# Surrogate-model predictions for known or invented materials (not calculations)

Within ML-vdW-DF3-opt2, Sc6Sb5Se (C2/m, No. 12) is found to have a volume of 24 Å³ per atom.

Within ML-DFT (r2SCAN), MnPdNiAs (manganese palladium nickel arsenide) (F-43m, No. 216) is found to have a volume of 14 Å³ per atom.

Within ML-r2SCAN+rVV10, Ni3CuSe8 (C2/m) is found to have a volume of 18 Å³ per atom.

Within ML-DFT (r2SCAN), Sc2SnS5 (scandium tin sulfide) (Imm2, No. 44) is found to have a volume of 24 Å³ per atom.